Machine-learning estimates, not calculations

Si, complex formed by a substitutional phosphorus atom and an interstitial hydrogen atom by surrogate HSE06 => E_b for P(Si) (q = +1) + H(i) (q = +1) → (P(Si)-H(i)) (q = +2) (positive means attraction) -0.48 eV
monoclinic HfO2 [P21/c], F on O's site next to Re on Hf's site by ML-estimated HSE06 => E_b for neutral defects (positive means attraction) 1.01 eV
4H-SiC, complex formed by an arsenic-on-silicon substitution and a zinc-on-silicon substitution by ML-HSE06 => E_b for n-type limit, E_F = E_c (positive means attraction) 0.91 eV
alpha-Al2O3 [R-3c], C on O's site next to Fe on Al's site by surrogate HSE06 => E_b for C(O) (q = 0) + Fe(Al) (q = 0) → (C(O)-Fe(Al)) (q = 0) (positive means attraction) 1.19 eV
GaAs, complex formed by a carbon-on-arsenic substitution and a lithium-on-gallium substitution by estimated HSE06 (remark: shallow levels aren't counted) => (2−/3−) CTL above the VBM 0.85 eV